Neural-network predictions for materials that may not exist (not calculations):

formula  symmetry  method  result
tetragonal AgAs4Ca2Pd3  P-4m2  ML-r2SCAN  ħω_p 3.92 eV
tetragonal FeLa2Y2  I4/mmm  ML-r2SCAN  ħω_p 3.06 eV
ZrAg3  P63/mmc  ML-r2SCAN  ħω_p 3.82 eV
tetragonal Au5Hf3La2Sr2  P4/mmm  ML-r2SCAN  ħω_p 3.28 eV
orthorhombic Ag3Ga2Mg2  Immm  ML-r2SCAN  ħω_p 6.56 eV
Mn2Ni2Be  I4/mmm  ML-r2SCAN  ħω_p 4.13 eV
Nb4Ga2C  P422  ML-r2SCAN  ħω_p 2.59 eV
orthorhombic C3Hf2Ti  Immm  ML-r2SCAN  ħω_p 3.58 eV
cubic Ir8La3Mg21Rh16Sn24  F-43m  ML-r2SCAN  ħω_p 2.86 eV
tetragonal FeIrRh6  P4/mmm  ML-r2SCAN  ħω_p 5.01 eV
cubic CuInLaPt  Fd-3m  ML-r2SCAN  ħω_p 4.73 eV
monoclinic CuDy4Pd3Sb4  P21/m  ML-r2SCAN  ħω_p 2.10 eV
orthorhombic Rh2Sc6Zn  Immm  ML-r2SCAN  ħω_p 1.59 eV
Y5Bi2Ge  I4/mcm  ML-r2SCAN  ħω_p 1.88 eV
tetragonal Al2Hf3Nb  P4/nmm  ML-r2SCAN  ħω_p 3.46 eV
CeMn4ZnCr2  P63/mmc  ML-r2SCAN  ħω_p 2.08 eV
orthorhombic Ag5PS4Te2  Amm2  ML-r2SCAN  ħω_p 1.46 eV
monoclinic Ge3Ir11SnTb6Zr2  P2/m  ML-r2SCAN  ħω_p 3.44 eV
cubic InOsYZn  F-43m  ML-r2SCAN  ħω_p 4.41 eV
orthorhombic CaMgNb4  Immm  ML-r2SCAN  ħω_p 3.89 eV
ScTi3N4  Cmmm  ML-r²SCAN, from the Fermi surface  average plasma frequency ωp 6.17 eV
tetragonal BaCu12  I4/mmm  ML-r2SCAN  ħω_p 4.75 eV
monoclinic IrNiY3  C2/m  ML-r2SCAN  ħω_p 2.47 eV
tetragonal AgAuFePd  P4mm  ML-r2SCAN  ħω_p 6.20 eV
cubic Au4CdEr  F-43m  ML-r2SCAN  ħω_p 4.71 eV
tetragonal NiScSi3Tm  I4mm  ML-r2SCAN  ħω_p 3.80 eV
triclinic Mo9Ni7P6  P-1  ML-r2SCAN  ħω_p 1.79 eV
Zn3Rh2Sb2  P1  ML-r2SCAN  ħω_p 3.61 eV
tetragonal Al4Ga2LaNi  P4/mmm  ML-r2SCAN  ħω_p 4.26 eV
monoclinic Ga13Zn3  Cm  ML-r2SCAN  ħω_p 7.51 eV
orthorhombic InLa2Zn  Pmm2  ML-r2SCAN  ħω_p 2.86 eV
orthorhombic CoMgRhY2  Imm2  ML-r2SCAN  ħω_p 2.84 eV